At the ML-r2SCAN level, the orthorhombic W6Sn2Mg3SrO24(102) surface (space group Pmc2_1) shows an ionization potential of 6.21 eV.